# Values estimated by a neural network for materials that may not exist (not first-principles results)

## ordered Sr0.5Ca0.5O2 (C2, no. 5)
ML-r²SCAN results
ε_inf: 3.12

## Ag8Al8OS15 (C2, no. 5)
ML-HSE06 results
ε_inf: 4.94

## Y2TeP2S9 (R3, no. 146)
ML-HSE06 results
ε_inf: 5.91

## K12AsP3S16 (P1, no. 1)
ML-HSE06 results
ε_inf: 3.38